{"formula": "In0.5Ga0.5As0.1875Sb0.8125–ZnSeTe (Te fraction 0.625) heterointerface on a (110) InAs substrate", "xc": "ML-HSE06+SOC", "remark": "this method failed a lab check", "VBO (In0.5Ga0.5As0.1875Sb0.8125 − ZnSe0.375Te0.625) [eV]": 0.97}
{"formula": "Si0.78125Ge0.1875Sn0.03125/Si0.625Ge0.375 on Ge(110)", "xc": "ML-HSE06+SOC", "remark": "this method failed a lab check", "VBO (Si0.78125Ge0.1875Sn0.03125 − Si0.625Ge0.375) [eV]": -0.06}
{"formula": "GaAsP (P fraction 0.1875)–GeSn (Sn fraction 0.0625) heterointerface on a (001) InP substrate", "xc": "ML-HSE06+SOC", "remark": "this method failed a lab check", "VBO (GaAs0.8125P0.1875 − Ge0.9375Sn0.0625) [eV]": -0.52}
{"formula": "CdTe/Al0.8125Ga0.1875As0.0625Sb0.9375 on InAs(110)", "xc": "ML-HSE06+SOC", "remark": "this method failed a lab check", "VBO (CdTe − Al0.8125Ga0.1875As0.0625Sb0.9375) [eV]": -0.21}